Machine-learning estimates, not calculations

ML-r2SCAN+rVV10 predicts that tetragonal Ta3B2 (111) on a hexagonal VP (10-10) substrate has a work of interfacial separation of 3.6 J m-2.
ML-r2SCAN+rVV10 gives TaN (10-10) [P-62m] on a trigonal La2O3 (0001) substrate (remark: this method failed a lab check: work of separation) a work of interfacial separation of 2.46 J m-2.
ML-r2SCAN+rVV10 predicts that cubic BAs (111)B on a rhombohedral CuRhO2 (10-14) substrate has a work of interfacial separation of 3.08 J m-2.
ML-r2SCAN+rVV10 predicts that cubic ZrC (100) on a cubic KMgF3 (110) substrate (remark: this method failed a lab check: work of separation) has a work of interfacial separation of 0.81 J m-2.